Machine-learning estimates, not calculations

Calculations on Pmmn CuTe(001) on F-43m BeTe(100) with estimated r2SCAN+rVV10 (remark: this method failed a lab check: work of separation) yield a work of interfacial separation of 0.32 J/m2.

With estimated r2SCAN+rVV10, we obtain for R-3m RbSmO2(10-14) on P63/mmc InSe(0001) a work of interfacial separation of 0.45 J/m2.

With estimated r2SCAN+rVV10, we obtain for hexagonal Mo2GaC(0001) on an orthorhombic InGaN2(100) [wurtzite (11-20)] substrate (remark: this method failed a lab check: work of separation) a work of interfacial separation of 3.55 J/m2.

With estimated r2SCAN+rVV10, we obtain for hexagonal CdS(11-20) on a cubic Y2Ti2O7(110) substrate a work of interfacial separation of 0.42 J/m2.